Estimated by a model fitted to DFT

Q: What does surrogate r2SCAN+rVV10 give for a VB(010)/Cu₂HgSiS₄(010) junction (remark: this method failed a lab check: work of separation)?
A: The work of separation is 2.12 J/m².

Task: estimate the surrogate r2SCAN+rVV10 result for a HoHg(100)/Hf₃Te₂(001) junction.
Answer: work of separation 1.7 J/m²

Q: What does surrogate r2SCAN+rVV10 give for a CoB(110)/Fe₃Al(100) junction?
A: The work of separation is 4.97 J/m².

Task: estimate the surrogate r2SCAN+rVV10 result for a Tc(101̄0)/ScTaO₄(010) junction (remark: this method failed a lab check: work of separation).
Answer: work of separation 1.36 J/m²

Task: estimate the surrogate r2SCAN+rVV10 result for Fm-3m Co2FeAl(111) on Fm-3m Co2FeGa(111).
Answer: work of separation 6.37 J/m²

Task: estimate the surrogate r2SCAN+rVV10 result for F-43m CdTe(100) on P21/c HfO2(11-1).
Answer: work of separation 0.47 J/m²

Task: estimate the surrogate r2SCAN+rVV10 result for Sr(111) deposited on O-terminated PtCoO₂(0001) (remark: this method has passed no lab check, and failed one on pairs that react).
Answer: work of separation 4.58 J/m²

Task: estimate the surrogate r2SCAN+rVV10 result for a FeAl₆(111)/Nb₂O₅(001) junction (remark: this method failed a lab check: work of separation).
Answer: work of separation 1.41 J/m²

Task: estimate the surrogate r2SCAN+rVV10 result for Fd-3m YRh2(110) on Pnma GdAlO3(001) (remark: this method failed a lab check: work of separation).
Answer: work of separation 2.12 J/m²

Q: What does surrogate r2SCAN+rVV10 give for a NiSb₂(101)/CuNbO₃(110) junction (remark: this method failed a lab check: work of separation)?
A: The work of separation is 0.71 J/m².

Q: What does surrogate r2SCAN+rVV10 give for an As₂Te₃(100)/Sm₂O₂Se(011̄1) junction?
A: The work of separation is 0.22 J/m².

Task: estimate the surrogate r2SCAN+rVV10 result for a NbFeSb(100)/Ba₂CaWO₆(110) junction.
Answer: work of separation 1.87 J/m²

Q: What does surrogate r2SCAN+rVV10 give for P-3m1 MgBr2(0001) on P-3m1 BaMg2P2(0001)?
A: The work of separation is 0.26 J/m².

Task: estimate the surrogate r2SCAN+rVV10 result for a Pd(111)/InBi(001) junction.
Answer: work of separation 1.82 J/m²

Q: What does surrogate r2SCAN+rVV10 give for Sr(001) on NbN(110) (rock salt structure) (remark: this method has passed no lab check, and failed one on pairs that react)?
A: The work of separation is 2.31 J/m².

Q: What does surrogate r2SCAN+rVV10 give for a CoPt(101)/PtTe₂(0001) junction?
A: The work of separation is 1.62 J/m².

Task: estimate the surrogate r2SCAN+rVV10 result for a V₂AlC(0001)/TlAgTe(001) junction (remark: this method failed a lab check: work of separation).
Answer: work of separation 2.28 J/m²

Q: What does surrogate r2SCAN+rVV10 give for an InTe(111)/Pt(110) junction?
A: The work of separation is 2.92 J/m².

Task: estimate the surrogate r2SCAN+rVV10 result for CuPd(110) on TiC(001) (rock salt structure) (remark: this method has passed no lab check, and failed one on pairs that react).
Answer: work of separation 2.67 J/m²

Task: estimate the surrogate r2SCAN+rVV10 result for a LiZnN(110)/InTaO₄(010) junction.
Answer: work of separation 1.44 J/m²

Task: estimate the surrogate r2SCAN+rVV10 result for a Cr₃Si(110)/Pt₂Ge₃(100) junction.
Answer: work of separation 4.61 J/m²

Q: What does surrogate r2SCAN+rVV10 give for an IrSi(011)/Pt(111) junction?
A: The work of separation is 3.67 J/m².

Q: What does surrogate r2SCAN+rVV10 give for Pnma PdGe(111) on Fd-3m MgCu2(100)?
A: The work of separation is 2.4 J/m².

Q: What does surrogate r2SCAN+rVV10 give for a ThP(100)/PtGeSe(010) junction (remark: this method failed a lab check: work of separation)?
A: The work of separation is 1.41 J/m².